Within ML-DFT (r2SCAN), the (130) La3InN surface (Cmcm, #63) is found to have an E_vac − EF of 2.8 eV.

Within ML-DFT (PBEsol), the (10-10) Zr2Ti3Al surface (P-62c, #190) is found to have an E_vac − EF of 3.8 eV.